* orthorhombic KInB2F8 (space group Pnma): ML-DFT-r2SCAN predicted VBM–CBM gap 5.21 eV